Estimates for ideal, clean interfaces

Compound & Functional & Remark & Result \\
\hline
Ag$_3$Sn(001)/LiPb(11$\bar{2}$0) interface & estimated r²SCAN+rVV10 & - & work of interfacial separation 1.08 J/m² \\
NdHg(110)/Na$_2$Se(111) interface & estimated r²SCAN+rVV10 & this method failed a lab check: work of separation & work of interfacial separation 0.51 J/m² \\
Ti$_3$B$_4$(001)/NdMg$_2$(111) interface & estimated r²SCAN+rVV10 & - & work of interfacial separation 2.16 J/m² \\
Pm-3m ZrRh3(111) on P21/c MoO2(10-1) & estimated r²SCAN+rVV10 & - & work of interfacial separation 2.88 J/m² \\
TiAl(110)/Sr$_4$P$_2$O(101) interface & estimated r²SCAN+rVV10 & this method failed a lab check: work of separation & work of interfacial separation 1.18 J/m² \\
ZnSe(111)B/Na$_2$O(111) interface & estimated r²SCAN+rVV10 & - & work of interfacial separation 1.18 J/m² \\
tetragonal YSi$_2$(001)/Pt(100) interface & estimated r²SCAN+rVV10 & - & work of interfacial separation 5.81 J/m² \\
Fd-3m SrPd2(100) on Im-3m Na(100) & estimated r²SCAN+rVV10 & - & work of interfacial separation 1.2 J/m² \\
Ti(0001)/Au(100) interface & estimated r²SCAN+rVV10 & - & work of interfacial separation 4.34 J/m² \\
In(101)/Cu$_3$Au(111) interface & estimated r²SCAN+rVV10 & - & work of interfacial separation 2.05 J/m² \\
Cr$_5$B$_3$(001)/LaMg(100) interface & estimated r²SCAN+rVV10 & - & work of interfacial separation 3.45 J/m² \\
OsSi(110)/AlF$_3$(10$\bar{1}$4) interface & estimated r²SCAN+rVV10 & - & work of interfacial separation 0.58 J/m² \\
BaAgSb(10$\bar{1}$2)/Te$_3$SeO$_8$(001) interface & estimated r²SCAN+rVV10 & - & work of interfacial separation 0.62 J/m² \\
Ni$_3$Si(100)/Ni$_3$Ge(100) interface & estimated r²SCAN+rVV10 & - & work of interfacial separation 6.1 J/m² \\
tetragonal MoO$_2$(100)/CoSn(20$\bar{2}$1) interface & estimated r²SCAN+rVV10 & - & work of interfacial separation 1.63 J/m² \\
BaMg$_2$As$_2$(10$\bar{1}$1)/Sr$_4$As$_2$O(110) interface & estimated r²SCAN+rVV10 & - & work of interfacial separation 0.93 J/m² \\
I41/amd YSi2(103) on Fm-3m TiC(100) & estimated r²SCAN+rVV10 & - & work of interfacial separation 1.95 J/m² \\
F-43m TiNiSn(110) on C2/m Ga2O3(100) & estimated r²SCAN+rVV10 & - & work of interfacial separation 1.29 J/m² \\
Ba(110) deposited on HfO$_2$(001) (tetragonal zirconia structure) & estimated r²SCAN+rVV10 & this method failed a lab check: a work of adhesion's change between two substrates & work of separation (WoS) 1.27 J/m² \\
MgH$_2$(100)/ZnSe(110) interface & estimated r²SCAN+rVV10 & - & work of interfacial separation 0.64 J/m² \\
hexagonal MoTe$_2$(0001)/Li$_2$S(111) interface & estimated r²SCAN+rVV10 & - & work of interfacial separation 0.28 J/m² \\
AgI(111)A/SrMg$_2$N$_2$(0001) interface & estimated r²SCAN+rVV10 & - & work of interfacial separation 0.63 J/m² \\
CrSi$_2$(10$\bar{1}$0)/BP(110) interface & estimated r²SCAN+rVV10 & - & work of interfacial separation 2.9 J/m² \\
TaMoN(001)/TiB(101) interface & estimated r²SCAN+rVV10 & - & work of interfacial separation 2.91 J/m² \\
P63/mmc Zr(10-10) on P3221 SiO2(10-10) & estimated r²SCAN+rVV10 & this method failed a lab check: work of separation & work of interfacial separation 3.53 J/m² \\
BeO$_2$H$_2$(001)/GeS(100) interface & estimated r²SCAN+rVV10 & - & work of interfacial separation 0.33 J/m² \\
FeAs$_2$(101)/rhombohedral BaTiO$_3$(11$\bar{2}$0) interface & estimated r²SCAN+rVV10 & - & work of interfacial separation 0.91 J/m² \\
PbSe(100)/cubic SrZrO$_3$(100) interface & estimated r²SCAN+rVV10 & - & work of interfacial separation 1.19 J/m² \\
Co(0001) deposited on B-terminated MgB$_2$(0001) (aluminium diboride type) & estimated r²SCAN+rVV10 & this method has passed no lab check, and failed one on pairs that react & work of separation (WoS) 5.24 J/m² \\
Pm-3m NbIr3(110) on Pm-3m ScPt3(100) & estimated r²SCAN+rVV10 & - & work of interfacial separation 5.08 J/m² \\
Lu(10$\bar{1}$0)/TaAs$_2$(20$\bar{1}$) interface & estimated r²SCAN+rVV10 & - & work of interfacial separation 3.26 J/m² \\
YP(100)/TbZn(100) interface & estimated r²SCAN+rVV10 & - & work of interfacial separation 1.85 J/m² \\